Calculated results with some random noise added

Task: estimate the approximate HSE06 result for Al migration by the vacancy mechanism in HfO2 (space group P21/c) (monoclinic, on Hf's site, paired with a vacancy of Hf, charge -5) (remark: The guest and the vacancy have formal charges of one sign, so they may repel, and be kept together only by the definition).
Answer: migration barrier (along [0 0 1]) 1.76 eV

Q: What does approximate HSE06 give for mobile interstitial Mn, q = +2 in monoclinic ZrO2 (unpaired electrons: 3) (remark: If the spin changes on the way, to 5 unpaired electrons, the barrier in r2SCAN could be as low as 2.84 eV; If the spin changes on the way, to 5 unpaired electrons, the barrier in HSE06 could be as low as 2.46 eV)?
A: The energy barrier for diffusion (excluding formation) (along [1 0 1]) is 3.04 eV.

Q: What does approximate r2SCAN give for phosphorus migration by the interstitial mechanism in WS2 (space group P63/mmc) (bulk 2H, charge -1)?
A: The rate-limiting migration barrier (within the (0 0 1) plane) is 2.02 eV.

Task: estimate the approximate HSE06 result for Hf interstitial [+2] in WSe2 (bulk 2H, unpaired electrons: 2) (remark: r2SCAN's barrier changed by -0.15 eV from the smaller supercell to the larger, so it may not be converged in the cell's size).
Answer: migration barrier (within the (0 0 1) plane) 0.87 eV

Q: What does approximate r2SCAN give for Cu on the Zn site paired with a Zn vacancy in charge state -2 in ZnO (wurtzite, unpaired electrons: 1)?
A: The kinetic barrier to long-range diffusion (within the (0 0 1) plane) is 1.2 eV.

Q: What does approximate r2SCAN give for Na_int [+1] in CdTe (zinc-blende)?
A: The energy barrier for diffusion (excluding formation) (in all three dimensions) is 0.6 eV.

Q: What does approximate r2SCAN give for interstitial Cr in charge state +1 in MgO (space group Fm-3m) (rock-salt, unpaired electrons: 5)?
A: The kinetic barrier to long-range diffusion (in all three dimensions) is 0.15 eV.

Q: What does approximate r2SCAN give for migration of interstitial Ni in ZrSiO4 (space group I41/amd) (zircon-type, charge 0)?
A: The migration enthalpy (along [0 0 1]) is 0.13 eV.

Task: estimate the approximate HSE06 result for the +1 state of Au_i in Sc2O3 (bixbyite).
Answer: energy barrier for diffusion (excluding formation) (in all three dimensions) 1.33 eV

Q: What does approximate HSE06 give for diffusing B interstitials with charge +3 in SnO2 (rutile)?
A: The migration barrier (along [0 0 1]) is 1 eV.

Task: estimate the approximate HSE06 result for As_int [-1] in Al2O3 (θ-phase).
Answer: migration barrier (along [0 1 0]) 0.64 eV

Task: estimate the approximate r2SCAN result for interstitial F atoms carrying total charge -1 in bulk hexagonal BN.
Answer: migration barrier (within the (0 0 1) plane) 0.76 eV